Nominal ML-estimated bandgap of Ba5(BO3)3Cl: 5.63 electron volts

pretty sure the ML-estimated band gap energy of Eu0.02Gd1.98SO2 is 4.5 eV

The room-temperature ML-estimated band gap of AgMgAsSe3 comes to 1.62 electronvolts.

Using Ba2As1.24Sb0.76S5? Its ML-estimated band gap is 1.45 eV.

We study TiCuSe2, whose ML-estimated energy gap is 0.59 eV.